Note that the room-temperature ML-estimated thermal conductivity of MnCoB is 8.5 W/(m K).
This thesis concerns BaCa3La2Sb2O12 [P1, triclinic], which has an ML-estimated thermal conductivity of 6.8 W m⁻¹ K⁻¹.